Values estimated by a neural network for materials that may not exist (not calculations):

Ba3 Ga2 Na8 O28 U6 in P-1 by ML-DFT (r2SCAN) → r2SCAN band gap before spin-orbit correction 2.09 eV
Ba2I3Br in P-3m1 by ML-DFT (r2SCAN) → r2SCAN band gap before spin-orbit correction 4.07 eV
Ag1 H6 N3 O7 Si5 in R3 by ML-DFT (r2SCAN) → r2SCAN band gap before spin-orbit correction 3.91 eV
Mg4 Nb2 O15 Sn3 in Cmce by ML-DFT (r2SCAN) → r2SCAN band gap before spin-orbit correction 3.35 eV
Co1 Ge1 S2 in Pmn2$_{1}$ by ML-DFT (r2SCAN) → r2SCAN band gap before spin-orbit correction 0.34 eV
Pd1 S2 Se6 Sn2 Sr4 in R-3c by ML-DFT (r2SCAN) → r2SCAN band gap before spin-orbit correction 0.84 eV
H2 Ra2 Te1 in I4/mmm by ML-DFT (r2SCAN) → r2SCAN band gap before spin-orbit correction 2.29 eV
Ag1 C3 N3 O3 Rb2 in P2$_{1}$/c by ML-DFT (r2SCAN) → r2SCAN band gap before spin-orbit correction 4.06 eV
La2CdO4 in I41/amd by ML-DFT (r2SCAN) → r2SCAN band gap before spin-orbit correction 2.55 eV
FrAs4O6Br in P6/mmm by ML-DFT (r2SCAN) → r2SCAN band gap before spin-orbit correction 3.70 eV
Bi1 Ga1 Ni2 Ti2 in I-42d by ML-DFT (r2SCAN) → r2SCAN band gap before spin-orbit correction 0.54 eV
Ra4Ca2CuH16Pt2 in P-1 by ML-DFT (r2SCAN) → r2SCAN band gap before spin-orbit correction 1.07 eV